A fitted model's guesses for materials that may not exist (not first-principles results).

ML-r2SCAN with HSE06 band edges gives CuTe on β-Ga2O3(001) (remark: this method failed a lab check) a φ_Bn of 1.01 eV.